Estimates, from a fitted model

For each compound: ML-estimated elastic constant C11 [GPa]; ML-estimated hardness H [GPa]; ML-estimated bulk modulus K [GPa]
Hf<sub>0.9</sub>Ge<sub>0.1</sub> = 193, 5.1, 120
MgMoO<sub>6</sub>Si = 186, 7.2, 80
Cs<sub>3</sub>N<sub>10</sub>Na<sub>9</sub>W<sub>3</sub> = 79, 2.84, 43
Br<sub>3</sub>F<sub>12</sub>Gd = 30.1, 1.46, 17
BrGe = 19.3, 0.80, 14
trigonal Na<sub>3</sub>O<sub>8</sub>Sb<sub>2</sub>Y [P-3m1, No. 164] = 136, 3.72, 79
Pb<sub>0.95</sub>Ca<sub>0.05</sub>Se = 122, 0.54, 52
cubic GeNi<sub>2</sub> [Fm-3m, No. 225] = 227, 3.63, 180